Machine-learning estimates, not calculations

Q: What does surrogate r2SCAN+rVV10 give for a Ge(111) [Fd-3m]/GdTaO4(010) [P2/c] junction?
A: The work of separation (WoS) is 0.71 J m-2.

Task: estimate the surrogate r2SCAN+rVV10 result for Fm-3m Al(111) on F-43m InAs(111)A (remark: this method failed a lab check: work of separation).
Answer: work of separation (WoS) 1.07 J m-2

Task: estimate the surrogate r2SCAN+rVV10 result for a Pd5B2(100) [C2/c]/Al(111) [Fm-3m] junction.
Answer: work of separation (WoS) 3.86 J m-2

Q: What does surrogate r2SCAN+rVV10 give for CuAu(101) on Na2O(110) (antifluorite structure) (remark: this method failed a lab check: a work of adhesion's change between two substrates)?
A: The interfacial cleavage energy is 1.01 J m-2.

Q: What does surrogate r2SCAN+rVV10 give for a Co(111) [Fm-3m]/YBO3(100) [Cmcm] junction (remark: this method failed a lab check: work of separation)?
A: The work of separation (WoS) is 1.23 J m-2.

Task: estimate the surrogate r2SCAN+rVV10 result for the Au(111)/NbN(110) interface (remark: this method has passed no lab check, and failed one on pairs that react).
Answer: interfacial cleavage energy 2.66 J m-2

Q: What does surrogate r2SCAN+rVV10 give for P4/mmm CoPt(101) on Pm-3m Sc3InN(100)?
A: The work of separation (WoS) is 3.57 J m-2.

Task: estimate the surrogate r2SCAN+rVV10 result for Fm-3m NaF(100) on C2/c BiVO4(010).
Answer: work of separation (WoS) 0.4 J m-2